Estimated by a model fitted to DFT

The Ga(La)–Br(O) complex in hexagonal La2O3 (#164) was studied in estimated HSE06 hybrid DFT (remark: shallow levels aren't counted), where its (+3/+1) transition level above the valence band equals 0.58 eV. Within estimated HSE06 hybrid DFT, the N(As)–Ba(Ga) complex in cubic GaAs is found to have a binding energy of the complex (positive means attraction) for Ba(Ga)⁻¹ + N(As)⁰ → (Ba(Ga)–N(As))⁻¹ of 1.01 eV. The Si(Hf)–B(Zr) complex in ordered Hf0.5Zr0.5O2 (#7) (modeled as an ordered alloy) was studied in surrogate HSE06 hybrid DFT, where its binding energy of the complex (positive means attraction) for neutral pair from neutral constituents equals 0.87 eV. The F(i)–Co(i) complex in wurtzite ZnO (#186) was studied in surrogate HSE06 hybrid DFT (remark: shallow levels aren't counted), where its (+1/0) donor level above the valence band equals 1.84 eV. Within estimated HSE06 hybrid DFT, I migration by the vacancy mechanism in GeO2 (P3121) (α-quartz, on O's site, paired with a vacancy of O, charge +1) is found to have a migration barrier of 3.7 eV. Within surrogate HSE06 hybrid DFT, the v(Ga)–Mn(Ga) complex in cubic GaSb (remark: shallow levels aren't counted) is found to have a (0/-1) acceptor level above the valence band of 0.1 eV. Within estimated HSE06 hybrid DFT, Mn(i) diffusion in 4H-SiC (#186) (q = 0) is found to have a migration barrier of 2.27 eV. Within ML-predicted HSE06 hybrid DFT, the Li(i)–Hf(Ga) complex in beta-Ga2O3 (#12) is found to have a binding energy of the complex (positive means attraction) for neutral pair from neutral constituents of -0.39 eV. The Cu(i)–Al(W) complex in 2H-WSe2 (#194) was studied in ML-predicted HSE06 hybrid DFT, where its binding energy of the complex (positive means attraction) for EF = Ev + Eg/2 equals 1.17 eV. Within ML-predicted HSE06 hybrid DFT, Ni on Al's site next to a vacancy of O in α-Al2O3 (R-3c) (remark: shallow levels aren't counted) is found to have a (+2/+1) double donor level above the valence band of 0.89 eV. Hf on Ge's site next to a vacancy of Si in zinc-blende SiGe (F-43m) (an ordered alloy) was studied in surrogate HSE06 hybrid DFT, where its binding energy of the complex (positive means attraction) for neutral pair from neutral constituents equals 1.06 eV. Interstitial Be next to interstitial H in wurtzite GaN (P63mc) was studied in ML-HSE06 hybrid DFT, where its binding energy of the complex (positive means attraction) for Be(i)⁺² + H(i)⁺¹ → (Be(i)–H(i))⁺³ equals -0.73 eV. Within ML-r2SCAN meta-GGA, vacancy-mediated Sb diffusion on the Be sublattice in wurtzite BeO (#186) (q = -1) is found to have a migration barrier of 2.58 eV. The H(i)–Zr(Ga) complex in InGaZnO4 (#10) (modeled as an ordered alloy) was studied in estimated HSE06 hybrid DFT, where its binding energy of the complex (positive means attraction) for Zr(Ga)⁺¹ + H(i)⁺¹ → (Zr(Ga)–H(i))⁺² equals -0.16 eV. Within surrogate HSE06 hybrid DFT, the Sc(Si)–As(Si) complex in quartz (SiO2) (#154) is found to have a binding energy of the complex (positive means attraction) for n-type limit, EF = Ec of -0.52 eV. The Sr(In)–Ga(In) complex in cubic In2O3 was studied in ML-HSE06 hybrid DFT (remark: shallow levels aren't counted), where its (0/-1) acceptor level above the valence band equals 0.92 eV. Within ML-estimated HSE06 hybrid DFT, Mo on B's site next to Si on N's site in h-BN (P63/mmc) (remark: shallow levels aren't counted) is found to have a (0/-1) acceptor level above the valence band of 4.6 eV. Within estimated HSE06 hybrid DFT, the C(O)–C(O) complex in bixbyite Sc2O3 is found to have a binding energy of the complex (positive means attraction) for neutral pair from neutral constituents of 4.63 eV. Within ML-HSE06 hybrid DFT, the Ti(Al)–Na(Al) complex in wurtzite AlN (#186) is found to have a binding energy of the complex (positive means attraction) for EF = Ev + Eg/2 of 1.38 eV. The Co(i)–Sb(Si) complex in c-Si was studied in estimated HSE06 hybrid DFT, where its binding energy of the complex (positive means attraction) for Sb(Si)⁺¹ + Co(i)⁰ + e⁻ → (Sb(Si)–Co(i))⁰ equals 0.06 eV. Within ML-predicted HSE06 hybrid DFT, the W(Si)–Be(Si) complex in sinoite (Si2N2O) is found to have a binding energy of the complex (positive means attraction) for EF = Ev + Eg/2 of 1.65 eV. Cd(i) diffusion in diamond-cubic Ge (#227) (q = +2) was studied in ML-predicted HSE06 hybrid DFT, where its migration barrier equals 0.44 eV. The Ti(C)–As(C) complex in diamond (C) was studied in ML-estimated HSE06 hybrid DFT, where its binding energy of the complex (positive means attraction) for As(C)⁰ + Ti(C)⁻¹ → (As(C)–Ti(C))⁻¹ equals 2.04 eV. Within estimated HSE06 hybrid DFT, vacancy-mediated Be diffusion on the Cd sublattice in zinc-blende CdTe (#216) (q = -2) is found to have a migration barrier of 1.61 eV.